Output of a DFT surrogate (not first-principles results).

ML-r2SCAN meta-GGA run on Tm2In (No. 62) finished: αs (opaque sample) = 45.0 %
ML-r²SCAN+rVV10 run on cubic AlAs(110) on top of trigonal Ag2BaS2(0001) finished: minimum interfacial distance = 2.32 Å
ML-r2SCAN meta-GGA run on VCo (No. 227) finished: F_vib including zero-point energy at 1000 K = -317 meV/atom
ML-r2SCAN meta-GGA run on Ca2AuPd2Y3 (No. 8) finished: ρ0λ product = 24.9 ×10⁻¹⁶ Ω m²
ML-r2SCAN meta-GGA run on Mn2GeB2 (No. 65) finished: volume per atom = 10.17 Å3/atom
ML-r2SCAN meta-GGA run on calcium dichloride (No. 61) finished: ⟨ωph⟩ = 157 cm-1
ML-r2SCAN meta-GGA run on LiIrH (No. 123) (remark: probably metallic, and in good metals electrons carry most of the heat) finished: lower limit of lattice thermal conductivity = 1.20 W m⁻¹ K⁻¹
ML-r²SCAN+rVV10 run on Mn3Se2S (No. 55) finished: predicted direct band gap = 1.56 eV
ML-r²SCAN+rVV10 shifted to the HSE06 gap run on Cs3Si4Au9Se6S6 (P-3m1) finished: refractive index nc at 589 nm = 2.54
ML-r2SCAN meta-GGA run on NaMgOs2ClO9 (No. 89) finished: maximum longitudinal piezoelectric modulus e = 0.05 C m⁻²
ML-r2SCAN meta-GGA run on Ga2Al2SiO8 (No. 12), neutral oxygen vacancy finished: total magnetic moment difference (cell with one vacancy minus perfect cell) = 0.002 Bohr magnetons
ML-r²SCAN with spin–orbit coupling run on Sc4Al5In6Ga5P20 (No. 12) finished: spin-splitting parameter α of the valence band = 0.0000 eV Å